Properties predicted by machine learning for real and hypothetical materials (not simulated directly).

We ran ML-r2SCAN with hybrid band edges on amorphous B0.6Ta0.4O1.9 on GaSb (remark: a learned potential made the glass; this method failed a lab check) and found that its electron barrier is 1.71 eV.

We ran ML-r²SCAN on Ba2Ti7O16 (R-3, rhombohedral) (300 K) and found that its isotopically pure lattice thermal conductivity is 2.49 W/(m K).

When a rock-salt NdTe (100) contact on cubic GeTe (100) is calculated with ML-r2SCAN+rVV10 with HSE06 band edges (remark: this method failed a lab check; 4f levels left out), the electron barrier is 0.04 eV.

We ran ML-HSE06+SOC on the Hg0.3125Zn0.4375Cd0.25Se0.625Te0.375/AlAs0.125Sb0.875 interface (substrate: GaSb(001)) (remark: this method failed a lab check) and found that its electron barrier from the first layer into the second is 1.12 eV.

When TaVO5 (P4/n) is calculated with ML-HSE06, the predicted band gap is 3.41 eV.

When the Rh (100)–1L α-In2Se3 (tetrahedral In down) interface is calculated with ML-r2SCAN+rVV10 with HSE06 band edges (remark: this method failed a lab check), the electron barrier is 0.14 eV.

We ran ML-HSE06+SOC on the Si0.21875Ge0.78125/Si0.46875Ge0.53125 interface (substrate: Si(001)) (remark: this method failed a lab check) and found that its hole barrier from the first layer into the second is 0.27 eV.

When HfW31 (Fm-3m, cubic) is calculated with ML-r²SCAN, the shear modulus is 155 GPa.

We ran ML-r²SCAN on the (11-20) facet of BeMnO2 (P3121, trigonal) and found that its surface energy is 1.32 J/m².

We ran ML-r2SCAN+rVV10 on TiSi2 (111) (C49 structure) covered by Ce (001) (remark: this method failed a lab check) and found that its work of separation is 2.89 J/m².

When amorphous Mg30Sb38Te29Ga3 is calculated with ML-r2SCAN+rVV10 (remark: a learned potential made the glass), the density is 5.09 g/cm³.

We ran ML-r²SCAN on the (001) surface of GaSn2Ge2 (I4/mmm) and found that its work function is 4.43 eV.

We ran ML-r²SCAN on Y5ZrRh6 (F-43m, cubic) and found that its predicted band gap is 0.00 eV.

We ran ML-r2SCAN+rVV10 on the NiAl (110)–1L WSSe (S side down) interface and found that its unrelaxed work of separation is 0.65 J/m².

When vacancy-mediated Cd self-diffusion in Cd4Te3Se (P-43m, cubic) (ion charge: 2, path: the easiest) is calculated with ML-HSE06 on a learned potential's paths, the migration barrier is 0.92 eV.

We ran ML-r2SCAN with HSE06 band edges on the Ta2Ni/diamond (111) interface (remark: this method failed a lab check) and found that its electron barrier is 4.08 eV.

We ran ML-HSE06 on AgCuAl2S4 (I-42m) and found that its predicted band gap is 2.58 eV.

We ran ML-HSE06 on Mn on Zn's site in ZnAlGaO4 (Cmcm) (remark: further charges may be stable) and found that its transition level above valence band (+1/0) is 1.25 eV.

We ran ML-HSE06 on C12H4Cl4I2N2 (R3) and found that its predicted band gap is 4.06 eV.

When amorphous aluminum lutetium oxide (Al0.76Lu0.24O1.5) is calculated with ML-r2SCAN+rVV10 (remark: a learned potential made the glass), the formation energy is -3.37 eV/atom.

When interstitial Cu in ZnBaS2 (I-42d) is calculated with an ML model of the study of a defect (r2SCAN, against HSE06's band edges) (remark: further charges may be stable), the defect's formation energy in mid-gap, under the growth that favours it is 1.18 eV.

When interstitial S diffusion in LaSrAsS (R3m, rhombohedral) (path: the easiest) is calculated with ML-r2SCAN+rVV10 on a learned potential's paths, the migration barrier is 0.80 eV.

When a-Ge–Si–Sb–Te (16 at.% Ge, 13 at.% Si, 23 at.% Sb and 48 at.% Te) is calculated with ML-r2SCAN+D3 (remark: a learned potential made the glass), the predicted gap without tail states is 1.05 eV.

We ran an ML model of a learned potential on amorphous silicon magnesium oxide (Mg/(Si+Mg) = 0.16) and found that its density is 2.27 g/cm³.

When the (001) facet of Cs5Au4Cl (Immm, orthorhombic) (from the bulk band edges) is calculated with ML-HSE06, the ionization potential is 4.11 eV.

When a missing Cu atom (VCu) in CuZn2InS4 (I-42m, tetragonal) is calculated with ML-HSE06 (remark: further charges may be stable), the transition level above valence band (0/-1) is 0.10 eV.

When La2Ti2Si (C2/c, monoclinic) is calculated with ML-r²SCAN, the plasma frequency is 1.68 eV.

We ran ML-r²SCAN on HfMn5N5 (C2/m, monoclinic) and found that its resistivity at 300 K is 83 μΩ cm.

When ScIr on AlGaSb2(001) is calculated with ML-r2SCAN with HSE06 band edges (remark: this method failed a lab check), the electron barrier is 0.43 eV.

When Cs2Li3Br5 (C2/m) is calculated with ML-r2SCAN+rVV10 (remark: without LO-TO splitting), the top optical phonon is 368 cm⁻¹.

When Ta3Nb3Te8W2Se8 (P3m1) is calculated with ML-r2SCAN+rVV10, the shear modulus is 26.6 GPa.

We ran ML-r2SCAN+rVV10 on the Ta (110)–1L PtS2 interface and found that its unrelaxed work of separation is 5.37 J/m².